Surrogate-model predictions for possibly hypothetical materials (not calculations).

Crystal	Symmetry	Functional	Mean lattice thermal conductivity with one isotope of each element at 300 K by the Boltzmann equation in r2SCAN [W/(m K)]
Pt2ZrLu4O12	P-1	ML-r2SCAN	7.6
LaPoF	P63/mmc	ML-r2SCAN	3.14